Approximate values from a learned model for known or invented materials (not calculations).

Calculations on Ti3Rh5 on InAlAs2(110) with ML-r²SCAN yield an interface energy of 0.75 J/m².

Calculations on scandium monoselenide in contact with zinc telluride (110) with ML-r²SCAN yield an interface energy of -0.08 J/m².

Calculations on Zr2Ag in contact with β-Ga2O3 (-201) with ML-r²SCAN yield an interface energy of -4.41 J/m².

Calculations on ScRh3 in contact with 6H-SiC (000-1) with ML-r²SCAN yield an interface energy of 0.51 J/m².

With ML-r²SCAN, we obtain for titanium aluminide in contact with β-Ga2O3 (010) an interface energy of -2.10 J/m².

With ML-r²SCAN, we obtain for PtTe2 on AlGaN2(000-1) an interface energy of 1.86 J/m².

With ML-r²SCAN, we obtain for iron in contact with zinc sulfide (001) an interface energy of 3.34 J/m².

Calculations on Lu5Si3 in contact with diamond (100) with ML-r²SCAN yield an interface energy of 3.60 J/m².

Calculations on ZrRh3 on InGaP2(001) with ML-r²SCAN yield an interface energy of -0.42 J/m².

Calculations on vanadium dihydride in contact with cadmium sulfide (0001) with ML-r²SCAN yield an interface energy of 0.46 J/m².

Calculations on Gd3Si5 in contact with beryllium telluride (001) with ML-r²SCAN yield an interface energy of -0.08 J/m².

Calculations on Y5Ge3 in contact with AlGaAs2 (001) with ML-r²SCAN yield an interface energy of -0.76 J/m².

With ML-r²SCAN, we obtain for Pt3Sn on c-BN(001) an interface energy of 4.44 J/m².

Calculations on TiNi2Ga in contact with indium arsenide (100) with ML-r²SCAN yield an interface energy of 0.64 J/m².

Calculations on Er5Si3 in contact with c-BN (110) with ML-r²SCAN yield an interface energy of 2.65 J/m².

Calculations on erbium dihydride in contact with zinc telluride (001) with ML-r²SCAN yield an interface energy of -0.15 J/m².

Calculations on Hf2Au in contact with α-Ga2O3 (0001) with ML-r²SCAN yield an interface energy of -4.33 J/m².

With ML-r²SCAN, we obtain for vanadium diboride in contact with AlGaN2 (000-1) an interface energy of 1.48 J/m².

Calculations on dicopper antimonide in contact with gallium phosphide (100) with ML-r²SCAN yield an interface energy of 0.75 J/m².

With ML-r²SCAN, we obtain for La5Si3 in contact with AlGaN2 (10-10) an interface energy of 0.16 J/m².

Calculations on HfRh in contact with InAlAs2 (110) with ML-r²SCAN yield an interface energy of 0.37 J/m².

With ML-r²SCAN, we obtain for Ta5As4 on α-Ga2O3(0001) an interface energy of -0.40 J/m².

Calculations on trimolybdenum silicide in contact with 3C-SiC (110) with ML-r²SCAN yield an interface energy of 2.66 J/m².

With ML-r²SCAN, we obtain for Pd3B in contact with InAlP2 (001) an interface energy of 0.30 J/m².

With ML-r²SCAN, we obtain for Au3In on In2AsP(110) an interface energy of 0.38 J/m².

With ML-r²SCAN, we obtain for YCu2 in contact with 4H-SiC (0001) an interface energy of 1.21 J/m².

With ML-r²SCAN, we obtain for palladium diarsenide in contact with c-BN (001) an interface energy of 4.96 J/m².

With ML-r²SCAN, we obtain for Fe3Pt in contact with zinc oxide (0001) an interface energy of 1.99 J/m².

Calculations on nickel disilicide in contact with cadmium sulfide (10-10) with ML-r²SCAN yield an interface energy of 0.99 J/m².

Calculations on Ta2Ni in contact with O-terminated diamond (100) with ML-r²SCAN yield an interface energy of -3.64 J/m².

Calculations on pentatitanium trisilicide in contact with indium phosphide (100) with ML-r²SCAN yield an interface energy of 0.04 J/m².

With ML-r²SCAN, we obtain for ZrRu2 in contact with AlGaN2 (0001) an interface energy of 0.55 J/m².